{"formula": "non-crystalline Te38Sb34Ge28", "xc": "ML-r²SCAN+D3", "remark": "a learned potential made the glass", "estimated gap without tail states [eV]": 0.93}